Estimates for ideal, clean interfaces

{"compound": "MgCu2-type ScNi₂(111) on top of orthorhombic Ru₅Si₃(100)", "method": "surrogate r2SCAN+rVV10", "interface separation energy [J/m^2]": 4.64}
{"compound": "bcc Cr(110) on top of tetragonal BaTiO₃(100)", "method": "surrogate r2SCAN+rVV10", "remark": "this method failed a lab check: work of separation", "interface separation energy [J/m^2]": 2.45}
{"compound": "Cu(111)–Mo-terminated cubic perovskite-structured SrMoO₃(001) interface", "method": "surrogate r2SCAN+rVV10", "remark": "this method has passed no lab check, and failed one on pairs that react", "work of interfacial separation per unit area [J/m^2]": 1.66}
{"compound": "hexagonal VB₂(101̄1) on top of L12 Ni₃Si(110)", "method": "surrogate r2SCAN+rVV10", "interface separation energy [J/m^2]": 4.01}
{"compound": "tetragonal ZnGeP₂(110) on top of orthorhombic MoO₃(100)", "method": "surrogate r2SCAN+rVV10", "interface separation energy [J/m^2]": 0.47}
{"compound": "orthorhombic BaAg₂(011) on top of B2 NdZn(110)", "method": "surrogate r2SCAN+rVV10", "interface separation energy [J/m^2]": 1.36}
{"compound": "orthorhombic perovskite KNbO₃(100) on top of tetragonal Ga₂AsP(100) [zincblende (110)]", "method": "surrogate r2SCAN+rVV10", "interface separation energy [J/m^2]": 0.42}
{"compound": "P2/c Lu2WO6(001) on P2/c InNbO4(010)", "method": "surrogate r2SCAN+rVV10", "interface separation energy [J/m^2]": 1.8}
{"compound": "C2/m TaTe2(20-1) on F-43m BP(111)A", "method": "surrogate r2SCAN+rVV10", "remark": "this method failed a lab check: work of separation", "interface separation energy [J/m^2]": 0.57}
{"compound": "rhombohedral Y₂C(101̄4) on top of orthorhombic K₂S₃(110)", "method": "surrogate r2SCAN+rVV10", "remark": "this method failed a lab check: work of separation", "interface separation energy [J/m^2]": 2.46}
{"compound": "cubic TbHg(100) on top of fcc Cu(110)", "method": "surrogate r2SCAN+rVV10", "interface separation energy [J/m^2]": 3.13}
{"compound": "cubic AuZn(110) on top of A15 Nb₃Au(100)", "method": "surrogate r2SCAN+rVV10", "interface separation energy [J/m^2]": 3.33}
{"compound": "orthorhombic CaTi₂O₄(001) on top of polar orthorhombic ZrO₂(100)", "method": "surrogate r2SCAN+rVV10", "remark": "this method failed a lab check: work of separation", "interface separation energy [J/m^2]": 1.5}
{"compound": "Fm-3m RbI(110) on P21/m HfS3(001)", "method": "surrogate r2SCAN+rVV10", "interface separation energy [J/m^2]": 0.25}
{"compound": "face-centered cubic Pd(100) on top of cubic NbRuSb(100)", "method": "surrogate r2SCAN+rVV10", "remark": "this method failed a lab check: work of separation", "interface separation energy [J/m^2]": 3.65}
{"compound": "P4/mmm Ba2Nb5O9(001) on P4/nmm CuMnAs(001)", "method": "surrogate r2SCAN+rVV10", "interface separation energy [J/m^2]": 1.43}
{"compound": "bct In(110) on top of anti-ThCr2Si2-type La₂BiO₂(103)", "method": "surrogate r2SCAN+rVV10", "interface separation energy [J/m^2]": 0.85}
{"compound": "monoclinic Sr₂Ru₃O₁₀(101̄) on top of cubic Fe(100)", "method": "surrogate r2SCAN+rVV10", "interface separation energy [J/m^2]": 4}
{"compound": "body-centered cubic Ta(110) on top of hexagonal Ru(101̄0)", "method": "surrogate r2SCAN+rVV10", "interface separation energy [J/m^2]": 6.25}
{"compound": "cubic AcH₂(111) on top of tetragonal CuAl₂(110)", "method": "surrogate r2SCAN+rVV10", "interface separation energy [J/m^2]": 1.66}
{"compound": "B2 HoHg(110) on top of orthorhombic Ag₂BaSnS₄(001)", "method": "surrogate r2SCAN+rVV10", "remark": "this method failed a lab check: work of separation", "interface separation energy [J/m^2]": 1.86}
{"compound": "tetragonal TiAl(001) on top of cubic ZnAl₂O₄(110)", "method": "surrogate r2SCAN+rVV10", "remark": "this method failed a lab check: work of separation", "interface separation energy [J/m^2]": 3.04}
{"compound": "tetragonal W₂B(211) on top of cubic ThN(100)", "method": "surrogate r2SCAN+rVV10", "interface separation energy [J/m^2]": 2.89}
{"compound": "hexagonal HfB₂(101̄1) on top of CsCl-type ErMg(110)", "method": "surrogate r2SCAN+rVV10", "interface separation energy [J/m^2]": 2.89}
{"compound": "hexagonal CuS(0001) on top of hexagonal Na₃As(101̄0)", "method": "surrogate r2SCAN+rVV10", "remark": "this method failed a lab check: work of separation", "interface separation energy [J/m^2]": 0.86}
{"compound": "Pnma Pt2Ge3(100) on P-3m1 MgO2H2(0001)", "method": "surrogate r2SCAN+rVV10", "remark": "this method failed a lab check: work of separation", "interface separation energy [J/m^2]": 0.42}
{"compound": "Pm-3n Mo3Si(111) on Fm-3m TbN(100)", "method": "surrogate r2SCAN+rVV10", "remark": "this method failed a lab check: work of separation", "interface separation energy [J/m^2]": 2.93}
{"compound": "hexagonal Tc(0001) on top of rhombohedral NaN₃(112̄0)", "method": "surrogate r2SCAN+rVV10", "remark": "this method failed a lab check: work of separation", "interface separation energy [J/m^2]": 0.66}
{"compound": "cubic FeNi₃(111) on top of rhombohedral B(101̄1)", "method": "surrogate r2SCAN+rVV10", "remark": "this method failed a lab check: work of separation", "interface separation energy [J/m^2]": 4.43}
{"compound": "Pm-3m Ti3AlC(100) on Pnma SrSnO3(010)", "method": "surrogate r2SCAN+rVV10", "remark": "this method failed a lab check: work of separation", "interface separation energy [J/m^2]": 3.49}
{"compound": "body-centered cubic Li(111) on top of CrSi2-type TaGe₂(0001)", "method": "surrogate r2SCAN+rVV10", "interface separation energy [J/m^2]": 2.06}
{"compound": "Sc(0001)–SiO₂(0001) (quartz type) interface", "method": "surrogate r2SCAN+rVV10", "remark": "this method failed a lab check: a work of adhesion's change between two substrates", "work of interfacial separation per unit area [J/m^2]": 0.39}